These calculated values have been blurred a little, so none is exact

At the approximate HSE06 level, the nearest-neighbour configuration of a single Al atom replacing C and the Ge_C substitutional defect in C (space group Fd-3m) shows an association energy for Al_C(0) + Ge_C(0) → Al_C–Ge_C(0) of -1.1 eV.
According to approximate HSE06, the N_As-S_As pair in zinc-blende GaAs (space group F-43m) (remark: the host may rearrange around N_As–S_As(-1)) has a binding energy of the -1 complex of 0.4 eV.
According to approximate HSE06, Ga at a Si site next to Se replacing a Si atom in c-Si has a complex binding energy for total charge +1 of 1.28 eV.
At the approximate HSE06 level, a single Mn atom replacing Ga immediately neighbouring an interstitial H atom in wurtzite GaN (space group P63mc) shows a fixed-charge binding energy (q = +2) of 0.06 eV.
According to approximate HSE06, interstitial H next to substitutional Cl on the C site in 4H-SiC (space group P63mc) has a neutral complex dissociation energy of 2.87 eV.
According to approximate HSE06, a complex of Si at a Hf site and Zr substituting for Hf in polar orthorhombic HfO2 has a binding energy of the neutral pair of -0.12 eV.
According to approximate HSE06, the Mg_Sc-V_Sc pair in bixbyite Sc2O3 (remark: Mg_Sc–v_Sc(+2) can rearrange into a lower defect; the host may rearrange around Mg_Sc–v_Sc(+2); the host may rearrange around v_Sc(+2); a lower state of v_Sc(+2) may be missing) has a binding energy (positive if they attract) (Mg_Sc(0) + v_Sc(+2) → Mg_Sc–v_Sc(+2)) of 0.31 eV.
At the approximate HSE06 level, Ge on Al's site next to Ge on Al's site in α-Al2O3 shows a pair binding energy for a Fermi level at mid-gap of -0.4 eV.
According to approximate HSE06, the first-neighbour pair formed by Mg substituting for B and a single Mg atom replacing B in BN (space group F-43m) has a fixed-charge binding energy (q = -1) of 0.37 eV.
At the approximate HSE06 level, arsenic at a germanium site next to a P_Ge substitution in diamond-cubic Ge shows a neutral binding energy of 0.74 eV.
According to approximate HSE06, interstitial Li as a nearest neighbour of S substituting for O in monoclinic Ga2O3 has a E_B (neutral) of 0.19 eV.